Formula; Space group; System; Functional; Remark; Result
amorphous Si85Hf6Co5Mo4 oxynitride with 22% N; -; -; ML-r2SCAN+rVV10; a learned potential made the glass; energy of formation ΔE_f -2.5 eV atom⁻¹
C; P63/mmc; carbon vacancy hopping, path: the easiest; ML-r2SCAN+rVV10 on a learned potential's paths; -; migration barrier E_m 1.3 eV
LiY4GaSi2; I4/mcm; -; ML-r2SCAN, quasi-harmonic to first order; -; average linear CTE at 300 K (r2SCAN) 12 ×10⁻⁶ K⁻¹
single-layer MoSSe (Se side down) supported on HfTe2; -; -; ML-r2SCAN+rVV10 with HSE06 band edges; this method failed a lab check; Φ_Bn 1.2 eV
Ba2FeSbO6; Fm-3m; -; ML-hybrid DFT (HSE06); -; ion-clamped dielectric constant 4.6
BaAu2O4(110) (I41/a) covered by Hf(0001) (P63/mmc); -; -; ML-r2SCAN+rVV10 with HSE06 band edges; this method failed a lab check; Φ_Bn 1.1 eV
alpha-BaB2O4; -; -; ML-r2SCANh; -; ε(0) 7
interface between Mo2N and 4H-SiC(000-1); -; -; ML-DFT (r2SCAN); -; interface energy E_int 1.1 J/m²